Surrogate-model predictions (not calculations):

Q: What does ML-r²SCAN, quasi-harmonic to first order give for Sr7Cl2F12 (P-6)?
A: The mean linear thermal expansion coefficient at room temperature from r2SCAN is 21 ×10⁻⁶ K⁻¹.

Q: What does ML-r²SCAN give for TaCo₂Ga on GaAs (110)?
A: The interfacial energy σ is 1.7 J/m2.

Q: What does ML-HSE06 + SOC give for Si0.1875Ge0.8125/Si0.28125Ge0.71875 on GaAs(001) (remark: this method failed a lab check)?
A: The conduction band discontinuity ΔEc (positive if higher in Si₀.₂₈₁₂₅Ge₀.₇₁₈₇₅) is -0.1 eV.

Q: What does ML-r²SCAN give for the (210) surface of LiGaSi (F-43m)?
A: The work function φ is 3.8 eV.

Task: estimate the ML-HSEsol result for monoclinic CuAl₃Mg₅S₁₀ (C2, No. 5).
Answer: optical permittivity ε_opt 4.2

Task: estimate the ML-r²SCAN+rVV10 result for amorphous silicon titanium tin germanium oxide (Si/(Si+Ti+Sn+Ge) = 0.3, Sn/(Si+Ti+Sn+Ge) = 0.24, Ge/(Si+Ti+Sn+Ge) = 0.15) (remark: a learned potential made the glass).
Answer: Young's modulus (Y) 79 GPa

Q: What does ML-r²SCAN+rVV10 give for the (100) surface of CaAl2Te4 (I-4) (from the bulk band edges)?
A: The ionization potential (IP) is 6.3 eV.

Q: What does ML-r²SCAN+rVV10 with HSE06 band edges give for Fm-3m Cu(111) on Pmc21 AlGaN2(010) [wurtzite (10-10)] (remark: this method failed a lab check)?
A: The electron injection barrier is 2.2 eV.

Q: What does ML-r²SCAN+U give for monoclinic SmSbAl₂Mo₂O₁₂ (Pc, No. 7)?
A: The E_form is -2.6 eV atom⁻¹.

Q: What does ML-r²SCAN+rVV10 give for Nb₃Te (100) deposited on Bi₄Si₃O₁₂ (100) (remark: this method failed a lab check)?
A: The interfacial work of separation is 2.4 J/m2.

Task: estimate the ML-r²SCAN+U result for rhombohedral V₂Co₂CaO₈ (R-3, No. 148).
Answer: estimated bandgap energy 2.7 eV

Q: What does an ML model of the study of a defect (r²SCAN, against HSE06's band edges) give for substitutional Os on the Ge site in cubic GeN₂ (Pa-3, No. 205) (remark: further charges may be stable)?
A: The mid-gap defect formation energy in the most favourable chemical-potential limit is 1.1 eV.

Q: What does ML-HSE give for tetragonal Ni₄Ti₂ZrSb₄ (I-42m, No. 121)?
A: The estimated bandgap energy is 0.9 eV.

Q: What does ML-HSE give for C12H8ClFN4O7 (P-1)?
A: The estimated bandgap energy is 3.1 eV.

Q: What does ML-r²SCAN give for an orthorhombic YBS₃(110) slab (Cmcm, No. 63)?
A: The ionization potential (IP) is 6.3 eV.

Q: What does ML-r²SCAN give for Y5Cu4Al (P4/mmm)?
A: The E_form is -0.3 eV atom⁻¹.

Task: estimate the ML-r²SCAN result for a hexagonal Fe₆SiAs₂(10-10) slab (P-62m, No. 189).
Answer: work function φ 4.6 eV

Q: What does ML-r²SCAN+rVV10 give for rhombohedral SrKBr₃ (R-3, No. 148)?
A: The effective mass of holes is 6 m_0.

Q: What does ML-r²SCAN give for a hexagonal Ga₃AlSb₃As(10-10) slab (P6₃mc, No. 186)?
A: The ionization potential (IP) is 4.8 eV.

Task: estimate the ML-GW (G0W0 from r²SCAN) result for WAs2Se2S4 (P3m1).
Answer: estimated bandgap energy 1.0 eV

Task: estimate the ML-r²SCAN result for amorphous TaAlMgOx (Ta:Al:Mg = 71:19:10) (remark: a learned potential made the glass).
Answer: DC dielectric constant 15

Q: What does ML-r²SCAN+rVV10 give for a monoclinic ZnZr₂Mg₅S₁₀(10-1) slab (P2₁, No. 4)?
A: The ionization potential (IP) is 6.2 eV.

Q: What does ML-r²SCAN+rVV10 with HSE06 band edges give for Pnma Pd3B(001) on P63/mmc InSe(0001) (remark: this method failed a lab check)?
A: The electron injection barrier is 0.0 eV.

Q: What does ML-r²SCAN+rVV10 give for amorphous Bi–As–Se–S (10 at.% Bi, 21 at.% As, 51 at.% Se and 18 at.% S) (remark: a learned potential made the glass)?
A: The mass density is 4.4 g/cc.